Surrogate-model predictions

Compound; Case; Method; Result
ZrSiO4; interstitial Ni atom, q = +1, zircon-type; surrogate r2SCAN; migration enthalpy 0.41 eV
silicon; Sn_Si–V_Si pair with charge +1; ML-predicted r2SCAN; migration barrier 1.66 eV